Learned estimates of DFT results for possibly hypothetical materials (not calculations)

Calculations on rubidium zinc telluride (Rb4ZnTe5) [C2/c] with ML-r²SCAN+rVV10 yield a shear modulus of 7 GPa.
With ML-DFT-r2SCAN, we obtain for Sc7Te2S2 [R3] a shear modulus of 42 GPa.
Calculations on V2CoNi [P4/mmm] with ML-DFT-r2SCAN yield a shear modulus of 82 GPa.
Calculations on C15H12O4 [P21] with ML-r²SCAN+rVV10 yield a shear modulus of 6 GPa.
With ML-DFT-r2SCAN, we obtain for praseodymium palladium silicide (PrPdSi) [P21/c] a shear modulus of 38 GPa.
With ML-DFT-r2SCAN, we obtain for CeCoGeN [P4/nmm] a shear modulus of 68 GPa.
With ML-DFT-r2SCAN, we obtain for platinum scandium sulfide (PtSc2S4) [Cmmm] a shear modulus of 41 GPa.
With ML-DFT-r2SCAN, we obtain for SrAgBiS3 [P21/m] a shear modulus of 23 GPa.
Calculations on SrNb2Si4O14 [Pc] with ML-DFT-r2SCAN yield a shear modulus of 52 GPa.
With ML-DFT-r2SCAN, we obtain for W3CoC [Cmcm] a shear modulus of 155 GPa.
With ML-r²SCAN+U+rVV10, we obtain for Rb2Ba2YBi3O12 [Pm] a shear modulus of 66 GPa.
Calculations on CaIn3Sn9As3O16 [I4mm] with ML-DFT-r2SCAN yield a shear modulus of 27 GPa.